This document contains no calculations or measurements, only machine-learned estimates of what each named method would give. Some random noise has been added.

If you need the binding energy (cost of moving the two defects far apart, all species neutral) for a pair of adjacent defects in monolayer MoTe2 comprising the F_Mo substitutional defect and a vacancy on the Mo sublattice, surrogate HSE06 gives 1.4 eV.
What does surrogate HSE06 give for the neutral-pair binding energy of the nearest-neighbour configuration of Zn at an interstitial site and a single Ca atom replacing Zr in monoclinic ZrO2? 5.6 eV.
For zinc-blende AlAs with Br substituting for As sitting right next to the Ni_i defect, surrogate HSE06 gives the binding energy (cost of moving the two defects far apart, all species neutral) as about 0.6 eV.
For the nearest-neighbour configuration of the Re-on-Ga substitution and one F atom in an interstitial position in GaN (P63mc), the defect-pair binding energy (all species neutral, positive for attraction) at the surrogate HSE06 level of theory is 2.51 eV.
The predicted defect binding energy (pair and separate parts all uncharged, positive means bound) for the Fe interstitial and an interstitial Mo atom in adjacent positions in the Sc2O3 (Ia-3) lattice, using surrogate HSE06, is 0.0 eV.
With surrogate HSE06, the binding energy (cost of moving the two defects far apart, all species neutral) for a defect pair in fluorite CaF2 with the Bi_F substitutional defect next to the Be_Ca substitutional defect is 3.12 eV.
For a defect pair in Si3N4 with substitutional P on the N site next to one Ag atom in an interstitial position, the surrogate HSE06 pairing energy (isolated neutral defects minus neutral pair, positive if bound) is about 1.1 eV.
Density functional theory with surrogate HSE06 puts the neutral-pair binding energy for 4H-SiC with an interstitial Ti atom sitting right next to W substituting for Si at about 3.0 eV.
